Estimated by a model fitted to DFT

According to surrogate HSE06, Cd on Zr's site next to Si on Zr's site in monoclinic ZrO2 (remark: shallow levels aren't counted) has a -2/-3 level relative to the VBM of 5.13 eV.
At the estimated HSE06 level, lanthanum in place of one aluminum atom paired with a Si_Al substitution in θ-Al2O3 (remark: shallow levels aren't counted) shows a E(+1/-1) − E_VBM of 5.99 eV.
At the estimated HSE06 level, the In_Hf substitutional defect and one S atom in place of a host O atom on neighbouring sites in o-HfO2 (space group Pca21) (remark: shallow levels aren't counted) shows a (+1/-1) level measured from the valence band maximum of 2.17 eV.
At the surrogate HSE06 level, a complex of carbon at an oxygen site and silicon substituting for zirconium in HfZrO4 (space group Pc) (an ordered alloy) (remark: shallow levels aren't counted) shows a thermodynamic +6/+4 level above the valence band of 2.23 eV.
At the surrogate HSE06 level, C substituting for N next to a P atom occupying a B site in bulk hexagonal BN (remark: shallow levels aren't counted) shows a +1/0 charge-state transition energy above the VBM of 4.32 eV.
According to surrogate HSE06, a complex of a C atom occupying a N site and interstitial Fe in wurtzite GaN (remark: shallow levels aren't counted) has a location of ε(+3/+2) above the valence band edge of 0.21 eV.
According to surrogate HSE06, substitutional Pd on the Si sublattice paired with Zr substituting for Si in silicon (remark: shallow levels aren't counted) has an energy of the +2/+1 transition above the valence band top of 0.05 eV.
At the surrogate HSE06 level, the Cd_In-V_In pair in InGaZnO4 (space group P2/m) (an ordered alloy) (remark: shallow levels aren't counted) shows a transition level above valence band (+1/0) of 0.32 eV.